Estimated by a model fitted to DFT

With ML-estimated r2SCAN, we obtain for In hopping between interstitial positions in tetragonal ZrO2 (triply positive) a migration barrier of 2.14 eV. Calculations on vacancy-mediated K diffusion on the C sublattice in 4H-SiC (singly positive) with ML-estimated r2SCAN yield a migration barrier of 4.6 eV. With ML-predicted r2SCAN, we obtain for Zn migration by the interstitial mechanism in Si3N4 (P63/m) (β-phase, charge +2) a migration barrier of 0.05 eV. Calculations on vacancy-mediated La diffusion on the Zn sublattice in zinc-blende ZnS (singly negative) with surrogate HSE06 yield a migration barrier of 1.83 eV.